Surrogate-model predictions

film of HoMg (100) on platinum digermanide (110) | estimated r2SCAN+rVV10 | work of interfacial separation: 3.07 J/m²
film of vanadium aluminum carbide (0001) on copper dialuminide (110) | estimated r2SCAN+rVV10 | work of interfacial separation: 4.67 J/m²
film of bismuth tantalate (010) on RbDyS₂ (101̄4) | estimated r2SCAN+rVV10 | work of interfacial separation: 0.57 J/m²
film of nickel disilicide (110) on rubidium auride oxide (110) | estimated r2SCAN+rVV10 (remark: this method failed a lab check: work of separation) | work of interfacial separation: 0.56 J/m²
film of TaMoN (001) on Ti₅Te₄ (110) | estimated r2SCAN+rVV10 | work of interfacial separation: 0.92 J/m²
film of YbIn (110) on Cu₂HgSiTe₄ (110) | estimated r2SCAN+rVV10 (remark: this method failed a lab check: work of separation) | work of interfacial separation: 1.76 J/m²
film of tin selenide (100) [Pnma] on barium trisulfide (100) | estimated r2SCAN+rVV10 | work of interfacial separation: 0.39 J/m²
film of Ti₂GaN (0001) on CaMg₂Sb₂ (0001) | estimated r2SCAN+rVV10 (remark: this method failed a lab check: work of separation) | work of interfacial separation: 2.11 J/m²
film of ruthenium (101̄1) on NdPdBi (110) | estimated r2SCAN+rVV10 (remark: this method failed a lab check: work of separation) | work of interfacial separation: 3.11 J/m²
film of NbAu₂ (101̄0) on tungsten disilicide (001) | estimated r2SCAN+rVV10 | work of interfacial separation: 4.41 J/m²
film of scandium nitride (100) on thallium antimony telluride (101̄4) | estimated r2SCAN+rVV10 | work of interfacial separation: 0.6 J/m²
Y-terminated yttrium diboride (112̄1) covered by cadmium (0001) | estimated r2SCAN+rVV10 (remark: this method has passed no lab check, and failed one on pairs that react) | work of separation (WoS): 1.61 J/m²